CsSbS2 (P4/n), (001) slab | ML-r²SCAN+rVV10 | ionization energy 4.74 eV
Be3Sr2CaS6 (Cc) | ML-r²SCAN+rVV10 | electron effective mass 0.70 m_0
Ga2RhO4 (Im-3m) | ML-r²SCAN+U+rVV10 | K_0 208 GPa
Cu5Pb2Sn4 (P-3m1), (01-11) surface | an ML model of the study of adsorption in HSE06+D4 (starting from r²SCAN's structures) | adsorption energy of oxygen from HSE06 with the D4 dispersion correction 0.88 eV
WB2/CdSe(10-10) stack | ML-r²SCAN with HSE06 band edges (remark: this method failed a lab check) | Schottky barrier Φ_n -0.22 eV
LuRh2 (Immm), (110) surface | an ML model of the study of adsorption in HSE06 (starting from r²SCAN's structures) | E_ads of CO (HSE06) -2.46 eV
Cs7TlCu8Sn4O16 (P1), (101) slab | ML-r2SCAN meta-GGA | surface formation energy 0.29 J/m^2
a-HfO2/Pt3Ca interface | ML-r2SCAN meta-GGA (remark: a learned potential made the glass; this method failed a lab check) | effective work function 4.04 eV
Ba3Sr7Zn3 (P42/mnm), (311) slab | ML-r2SCAN meta-GGA | surface formation energy 0.42 J/m^2
AgAlS2 (I-42d) | ML-r²SCAN+rVV10 | average linear thermal expansivity at T = 300 K 5.8 ×10⁻⁶ K⁻¹
amorphous Zr12.1Nb12.1P6.1O69.7 | ML-r2SCAN meta-GGA (remark: a learned potential made the glass) | total dielectric constant (electronic + ionic) 16.9
a-HfO2/crystalline Pt3Nb interface | ML-r2SCAN meta-GGA (remark: a learned potential made the glass; this method failed a lab check) | effective work function 4.68 eV
PrAgBi (F-43m) | ML-r2SCAN meta-GGA (remark: without LO-TO splitting) | highest-frequency Γ mode without LO–TO splitting 115 cm^-1
Mg3CuSe4 (P-43m), Se vacancy | ML-HSE06 hybrid DFT (remark: further charges may be stable) | acceptor ionization energy (0/-1) 1.56 eV
La23PtAl72 (P-6m2) | ML-r2SCAN meta-GGA | formation energy -0.45 eV per atom
Li2O2 (P63/mmc) | ML-r2SCAN meta-GGA | modulus of elasticity in shear 54 GPa